compound, functional, remark, result
"Cd0.9375Mg0.0625S0.125Te0.875/CdMgTe (Cd content 87.5%) heterojunction, strained to CdSe0.1875Te0.8125 (001)", ML-HSE06+SOC, this method failed a lab check, barrier height for holes going from Cd0.9375Mg0.0625S0.125Te0.875 to Cd0.875Mg0.125Te -0.03 eV
monolayer ZrS2 on Rh(111), ML-r²SCAN+rVV10, -, work of separation without relaxation 1.92 J m-2